Estimates from a network trained on simulations for possibly hypothetical materials

YGa2 on ZnO(0001); ML-r²SCAN with HSE06 band edges (remark: this method failed a lab check); Ec − EF at the interface: -0.83 eV
Ca3Mg3Mo2O12 (space group P222_1), (1 1 0) slab, from the bulk band edges; ML-r2SCAN; ionization energy: 6.49 eV
Hf3ZrBiC5 (space group Pm-3m); ML-r2SCAN (remark: without LO-TO splitting); top zone-centre optical mode: 645 cm-1
Ca6AgPt2 (space group Immm), Ag–Pt exchange defect, charge: 0; ML-r2SCAN; site-exchange energy for two neighboring atoms: 0.32 eV
Ga13.8Zn9.1W6.9Zr6.5O63.6 glass; ML-r2SCAN (remark: a learned potential made the glass); static relative permittivity εr: 13.5
In0.3125Al0.6875As0.6875Sb0.3125–InAsP (P fraction 0.1875) heterointerface grown on GaP0.5Sb0.5(001); ML-HSE06 + spin-orbit coupling (remark: this method failed a lab check); VBO (first layer relative to the second layer): 0.05 eV
Ti9Hg2C6F4 (space group P-31m); ML-r2SCAN; rigidity modulus: 48.0 GPa
Ca2NiO3Cl (space group P4/nmm); ML-r²SCAN+U; enthalpy of formation: -2.36 eV/atom
Sn3Ge20 (space group Pm-3n), (3 2 1) slab; ML-r2SCAN; surface formation energy: 0.91 J/m^2
SrLa2O4 (space group P1); ML-r2SCAN; r2SCAN electronic dielectric constant: 3.99
hexagonal Co(10-10) on top of orthorhombic TaVO5(100); ML-r²SCAN+rVV10 with HSE06 band edges (remark: this method failed a lab check); Ec − EF at the interface: 0.07 eV
interface between Er3Si5 and GaN(10-10); ML-r2SCAN; interface energy E_int: 0.12 J/m^2